Output of a DFT surrogate for real and hypothetical materials:

Crystal & Symmetry & Theory & Result \\
\hline
Hf4Cr2Mo10Ru5Au2 & R3m & ML-DFT (r2SCAN) & optical reflectivity R at 650 nm 62 % \\
Cu3CrO4Cl & P-43m & ML-DFT (r2SCAN) & largest piezoelectric energy harvesting (PEH) figure of merit 2.8 GPa \\
HgC2NH2I2 & P-1 & ML-r2SCAN+rVV10 & estimated direct gap Eg^dir 2.7 eV \\
Si2RaGeS6 & Fdd2 & ML-r2SCAN+rVV10 & hole effective mass along c 5 m0 \\
Ra2P2S6 & P21/c & ML-r2SCAN+rVV10 shifted to the HSE06 gap & direct absorption onset at α = 10 μm⁻¹ 4.7 eV \\
Cd6OSe3S2 & C2/m & ML-r2SCAN+rVV10 & bulk modulus 70 GPa \\
La3Bi2Al3O12 & Ia-3d & ML-DD-r2SCANH with spin-orbit coupling & difference between the lowest direct and fundamental band gaps (E_dir − Eg) in DD-r2SCANH 0.01 eV \\
BaNi3Au2 & P6/mmm & ML-DFT (r2SCAN) & transverse speed of sound 2.0 km/s \\
Fe4Rh2Pd5 & C2/m & ML-DFT (r2SCAN) & density of states at the Fermi energy 0.57 per eV per atom \\
RuIrZn11 & C2/m & ML-DFT (r2SCAN) & optical reflectivity R at 650 nm 54 % \\
Pm-3m NbRh3(110) on R-3m Bi2Se3(0001) & - & ML-r2SCAN+rVV10 & minimum atom–atom distance between film and substrate 2.5 Å \\
Ti2Ni3B5 & Imm2 & ML-DFT (r2SCAN) & second-order elastic constant C44 179 GPa \\